At the ML-r²SCAN level, CdSnF6 (space group R-3) shows an elastic constant (C33) of 58 GPa. According to ML-r²SCAN, NaPdF4 (space group P21/c) has a Young's modulus of 48.4 GPa. According to ML-r²SCAN+U, LiMo2O2(PO4)(P2O7) (space group P-1, triclinic) has a volume of 12.8 Å³ per atom. According to ML-r²SCAN, Na2MgO2 (space group P1, triclinic) has a hole density of states mass of 13.5 m_e. According to ML-r²SCAN, a neutral germanium vacancy defect (Va_{Ge}) in V3NiGe3Mo6S12 (space group P3m1, trigonal) (Ge-rich) has a change of net moment of 0.00 μB. At the ML-r²SCAN+rVV10 level, Mg2WAlS4 (space group I-42m) shows a hole mass (along c) of 3.4 m_e. According to ML-r²SCAN, Ca3La3Tb2Sc2Zn2 (space group R-3m, rhombohedral) has a reflectance (550 nm) of 60.9 %. According to ML-r²SCAN, Y4Mn7Ge6 (space group P-1) has a cohesive energy with spin-orbit coupling of 4.18 eV/atom. At the ML-r²SCAN level, RbCrZrS4 (space group Pm, monoclinic) shows a mean field temperature of 143 K. At the ML-r²SCAN level, CeZnGe (space group P63/mmc, hexagonal) shows a highest plasma frequency of 1.43 eV. According to ML-HSE06, the (10-1) face of Sn4Te3Se (space group P2/c, monoclinic) (from the bulk band edges) has an electron affinity of 3.74 eV. According to ML-r²SCAN, Mn3GeP2 (space group P63/mmc) has a least unscreened plasma energy over polarisations of 2.79 eV. According to ML-r²SCAN, Sc3Rh2Si4 (space group C2/m, monoclinic) has an interband ε2 (1 eV) of 30.2. At the ML-r²SCAN level, Ba2P6ZnGa (space group C2/m, monoclinic) shows a resistivity times mean free path of 49.1 ×10⁻¹⁶ Ω m². According to ML-r²SCAN, La2PdIr (space group Amm2, orthorhombic) has a resistivity times mean free path of 15.3 ×10⁻¹⁶ Ω m². According to ML-r²SCAN, BaZn6Al2 (space group P4/mmm, tetragonal) has a colour CIELAB (L*) of 86.6. According to ML-r²SCAN, CsScO2 (space group I-42d, tetragonal) has a mean sound speed of 2.45 km/s. At the ML-r²SCAN level, HoPdAl (space group P-62m, hexagonal) shows an interband ε2 (2 eV) of 14.0. According to ML-r²SCAN, Ba5GdBi2SbP4O22 (space group P1, triclinic) has a predicted least direct gap slope with log volume of -2.10 eV. According to ML-r²SCAN, the (111) face of BaZnSbF (space group P4/nmm, tetragonal) has a filled surface states above valence top of 0.162 eV. At the ML-r²SCAN level, Au4Ga2Bi3 (space group P-1, triclinic) shows a width of hyperbolic range of 0.000 eV. According to ML-r²SCAN+rVV10, MgAu(100)/Cu2CdSiSe4(010) has an interface dipole of -0.45 eV. According to ML-r²SCAN, Hf2TiSnO8 (space group P2, monoclinic) has a distance to the next conduction band of 0.10 eV. At the ML-r²SCAN level, HoIn4Cu4Pt3 (space group P-62m, hexagonal) (remark: 4f moments left out) shows a magnetic moment of 0.000 μB per atom. According to ML-r²SCAN+SOC, Hg2PbO4 (space group Fddd, orthorhombic) has a r2SCAN gap with the coupling of 0.36 eV. At the ML-r²SCAN level, K7Rb7Er12Ir2S28 (space group C2, monoclinic) shows a volume of 26.0 Å³ per atom. According to ML-HSE06, RbAgThTe3 (space group Cmcm, orthorhombic) has a volume of 36.6 Å³ per atom. According to ML-r²SCAN+rVV10 shifted to the HSE06 gap, TlBaSeBr (space group P-4m2) has an onset of direct absorption at 1 per μm of 2.89 eV. According to ML-r²SCAN, Hf2Ta2Co4Ni5B2C (space group I4/mmm, tetragonal) has a reflectance (450 nm) of 51.5 %. According to ML-r²SCAN, Sr2PtIn3 (space group P63/mmc, hexagonal) has a cohesive energy with spin-orbit coupling of 3.28 eV/atom. According to ML-r²SCAN, Hf2RhAu3 (space group P4mm, tetragonal) has a cohesive energy with spin-orbit coupling of 5.38 eV/atom. At the ML-r²SCAN+SOC level, TiNI (space group Pmmn) shows a conduction spin splitting coefficient α of 0.0000 eV Å.